Estimates for ideal, clean interfaces

| Formula | Method | Remark | Work of separation [J/m²] |
|---|---|---|---|
| Cmcm ZrSi2(010) on R-3m LiPb(11-20) | ML-r2SCAN+rVV10 | - | 1.8 |
| P-4m2 Ga2AsP(112) [zincblende (110)] on Pm-3m CsCl(110) | ML-r2SCAN+rVV10 | - | 0.3 |
| film of LiGa (110) on VIr₃ (110) | ML-r2SCAN+rVV10 | - | 3.8 |
| film of gallium antimonide (100) on tetragonal lead titanate (210) | ML-r2SCAN+rVV10 | - | 1 |
| film of nickel diantimonide (010) on iridium (110) | ML-r2SCAN+rVV10 | - | 3.4 |
| film of potassium (110) on ε-TaN-structured tantalum nitride (112̄0) | ML-r2SCAN+rVV10 | this method has passed no lab check, and failed one on pairs that react | 1.1 |
| Cmcm ZrSi2(021) on P63/mmc RhTe(10-10) | ML-r2SCAN+rVV10 | - | 1.8 |
| film of scandium digermanide (010) on sodium nitrate (112̄0) | ML-r2SCAN+rVV10 | this method failed a lab check: work of separation | 1.2 |